Estimates from a network trained on simulations for known or invented materials (not calculations).

TlNaRb2Cl6 (space group Fm-3m, cubic) | ML-DFT-HSE06 | predicted VBM–CBM gap: 3.3 eV
Sn2SrTe3 (space group P-3m1, trigonal) | ML-DFT-HSE06 | predicted VBM–CBM gap: 1.1 eV
C3W2O12 (space group P21/c, monoclinic) | ML-DFT-HSE06 | predicted VBM–CBM gap: 4.2 eV
InNb2F11 (space group Ibam) | ML-DD-RSH-CAM with spin-orbit coupling | predicted VBM–CBM gap: 5.7 eV
Na4Si3GeO10 (space group R-3m, rhombohedral) | ML-DFT-HSE06 | predicted VBM–CBM gap: 5.8 eV
Ir2PdZnO6 (space group Cmmm, orthorhombic) | ML-DFT-HSE06 | predicted VBM–CBM gap: 0.0 eV
AlGa3Sb4 (space group Pmn21, orthorhombic) | ML-HSEsol | predicted VBM–CBM gap: 1.0 eV
TaBr4F (space group C2/c, monoclinic) | ML-DFT-HSE06 | predicted VBM–CBM gap: 3.2 eV
RbKTl2Te4 (space group I422) | ML-DFT-HSE06 | predicted VBM–CBM gap: 0.8 eV
Mo4Sm2BaO16 (space group C2/c, monoclinic) | ML-DFT-HSE06 (remark: 4f levels left out) | predicted VBM–CBM gap: 4.9 eV
Y3LaP4 (space group P63/mmc, hexagonal) | ML-DFT-HSE06 | predicted VBM–CBM gap: 0.0 eV
InNaSe (space group P4/nmm, tetragonal) | ML-DFT-HSE06 | predicted VBM–CBM gap: 0.2 eV
Ba3IU2O9 (space group P3m1, trigonal) | ML-DFT-HSE06 | predicted VBM–CBM gap: 1.8 eV
Ca2SiO4 (space group Fd-3m, cubic) | ML-GW (G₀W₀@r²SCAN) | predicted VBM–CBM gap: 5.9 eV
CoCaP (space group R-3m, rhombohedral) | ML-DFT-HSE06 | predicted VBM–CBM gap: 0.0 eV
Mg4Ga3H4O6F (space group P21/c, monoclinic) | ML-DFT-HSE06 | predicted VBM–CBM gap: 4.9 eV
GaCuSi2P4 (space group I-4, tetragonal) | ML-HSE06+D3 | predicted VBM–CBM gap: 1.6 eV
KGdN4H8 (space group C2/c, monoclinic) | ML-DFT-HSE06 | predicted VBM–CBM gap: 4.2 eV
HfBeTe (space group P-3m1, trigonal) | ML-DFT-HSE06 | predicted VBM–CBM gap: 0.0 eV
MoYSr3O6 (space group R-3c, rhombohedral) | ML-DFT-HSE06 | predicted VBM–CBM gap: 2.8 eV
HfSnMoO6 (space group R32) | ML-DFT-HSE06 | predicted VBM–CBM gap: 1.5 eV
CoMgFrF6 (space group Imma, orthorhombic) | ML-DFT-HSE06 | predicted VBM–CBM gap: 3.9 eV
MoWN4H4 (space group P-6m2, hexagonal) | an ML model of an optimally tuned hybrid with spin-orbit coupling | predicted VBM–CBM gap: 2.2 eV
Zn3HgAg2Tl2As4S12 (space group C2, monoclinic) | ML-DFT-HSE06 | predicted VBM–CBM gap: 2.4 eV